At the ML-r2SCAN level, LaScSO$_{6}$ [No. 149] shows a C33 of 197 GPa. According to ML-r²SCAN+U, Y$_{2}$FeTaO$_{7}$ [No. 1] has a ⟨ω$_{ph}$⟩ of 345 cm-1. According to ML-r2SCAN, Sr$_{5}$Cu$_{2}$In [No. 140] has a cohesive energy of the solid of 2.6 eV per atom. According to ML-r²SCAN+rVV10, Ag$_{2}$YCeTe$_{4}$ [No. 10] has a cohesive energy of the solid of 4.2 eV per atom.